Surrogate-model predictions

Compound	Symmetry	Case	Theory	Remark	Result
carbon (C)	Fd$\bar{3}$m	nitrogen–boron defect pair (N$_{\mathrm{i}}$–B$_{\mathrm{C}}$)	ML-predicted HSE06	shallow levels aren't counted	transition level above valence band (0/-1) 3.06 eV
theta-aluminum(III) oxide	-	chlorine–tin defect pair (Cl$_{\mathrm{i}}$–Sn$_{\mathrm{Al}}$)	ML-estimated HSE06	-	binding energy (positive if they attract) (Fermi level at the conduction band's bottom) 0.3 eV
monoclinic hafnium(IV) oxide	-	phosphorus–sodium defect pair (P$_{\mathrm{Hf}}$–Na$_{\mathrm{Hf}}$)	ML-predicted HSE06	-	binding energy (positive if they attract) (Na_Hf(-3) + P_Hf(+1) → Na_Hf–P_Hf(-2)) 1.5 eV
cubic zinc monosulfide	-	copper–zirconium defect pair (Cu$_{\mathrm{i}}$–Zr$_{\mathrm{Zn}}$)	ML-estimated HSE06	-	binding energy (positive if they attract) (Zr_Zn(0) + Cu_i(0) → Zr_Zn–Cu_i(0)) 0.83 eV
AlAs	F-43m	Zr migration by the interstitial mechanism, zinc-blende, charge +1	ML-r2SCAN	-	migration barrier 2.14 eV
wurtzite beryllium monoxide	P6$_3$mc	lithium–vacancy defect pair (Li$_{\mathrm{i}}$–V$_{\mathrm{O}}$)	surrogate HSE06	-	binding energy (positive if they attract) (between neutral defects) 3.28 eV
zinc-blende GaP	F-43m	Zn on Ga's site next to interstitial N	ML-HSE06	shallow levels aren't counted	transition level above valence band (0/-1) 0.97 eV
cubic Y2O3	Ia-3	Si on Y's site next to W on Y's site	estimated HSE06	shallow levels aren't counted	transition level above valence band (+4/+3) 2.19 eV
hexagonal boron nitride	P6$_3$/mmc	cobalt interstitial migration, neutral	ML-estimated HSE06	-	migration barrier 0.15 eV
4H-carborundum	-	nickel–hydrogen defect pair (Ni$_{\mathrm{i}}$–H$_{\mathrm{i}}$)	ML-predicted HSE06	-	binding energy (positive if they attract) (between neutral defects) 1.13 eV
bixbyite In2O3	Ia-3	Ca on In's site next to interstitial Na	ML-HSE06	shallow levels aren't counted	transition level above valence band (+1/0) 0.32 eV
zincite (zinc monoxide)	-	vacancy–hafnium defect pair (V$_{\mathrm{O}}$–Hf$_{\mathrm{Zn}}$)	estimated HSE06	shallow levels aren't counted	transition level above valence band (+4/+2) 0.87 eV
zinc-blende indium monophosphide	F$\bar{4}$3m	nickel interstitial migration, +2 charge state	surrogate r2SCAN	-	migration barrier 0.9 eV
wurtzite AlN	P63mc	O on N's site next to interstitial C	estimated HSE06	shallow levels aren't counted	transition level above valence band (+2/+1) 1.41 eV
zinc-blende gallium(III) antimonide	-	tin–phosphorus defect pair (Sn$_{\mathrm{Ga}}$–P$_{\mathrm{Ga}}$)	ML-estimated HSE06	-	binding energy (positive if they attract) (between neutral defects) 0.18 eV
calcium difluoride (CaF$_2$)	Fm$\bar{3}$m	gallium–silver defect pair (Ga$_{\mathrm{Ca}}$–Ag$_{\mathrm{Ca}}$)	estimated HSE06	-	binding energy (positive if they attract) (Ag_Ca(-2) + Ga_Ca(-1) → Ag_Ca–Ga_Ca(-3)) -0.1 eV